Estimates for ideal, clean interfaces

- P-6m2 WC(11-20) on Pm-3m RuAl(110): ML-estimated r2SCAN+rVV10 work of separation 4.56 J/m²
- V3Si(100)/Nb3Se4(10-10) interface: ML-estimated r2SCAN+rVV10 work of separation 2.2 J/m²